Sc8Sb3PS4 in R-3m, no. 166 / ML-r2SCAN+rVV10 / Poisson ratio: 0.240
TiAlZnGaIr4 in I41/amd / ML-DFT-r2SCAN / Poisson ratio: 0.310